Formula	Symmetry	Case	Theory	Remark	Result
amorphous Zn19S75Te6	-	-	ML-r2SCAN+rVV10	a learned potential made the glass	Young's modulus 19.4 GPa
O4ScV	P2/c, monoclinic	oxygen vacancy diffusion, ion charge: -2, path: the easiest	ML-HSE06 on a learned potential's paths	-	migration energy ΔEm 0.66 eV